# Output of a DFT surrogate (not first-principles results)

With ML-r2SCAN, we obtain for amorphous Fe62Co19B9Zr10 (remark: a learned potential made the glass) a formation energy of 0.03 eV/atom.
Calculations on amorphous SnO2-In2O3-ZnO (molar ratio 59.1:25.8:15.1) with ML-r2SCAN+rVV10 (remark: a learned potential made the glass) yield a formation energy of -1.75 eV/atom.
Calculations on amorphous Zr83Na9Al8 oxide with ML-r2SCAN+rVV10 (remark: a learned potential made the glass) yield a formation energy of -3.56 eV/atom.
With ML-r2SCAN+rVV10, we obtain for amorphous Ca19Te32Se49 (at.%) (remark: a learned potential made the glass) a formation energy of -0.41 eV/atom.
Calculations on amorphous Sb38Ge32In30 oxide with ML-r2SCAN+rVV10 (remark: a learned potential made the glass) yield a formation energy of -1.67 eV/atom.
With ML-r2SCAN+rVV10, we obtain for amorphous Ge11B16S73 (at.%) (remark: a learned potential made the glass) a formation energy of -0.32 eV/atom.
Calculations on amorphous Ga42In28As30 (at.%) with ML-r2SCAN+rVV10 (remark: a learned potential made the glass) yield a formation energy of -0.12 eV/atom.
With ML-r2SCAN+rVV10, we obtain for amorphous Al60Si40 oxynitride with 28% N (remark: a learned potential made the glass) a formation energy of -2.52 eV/atom.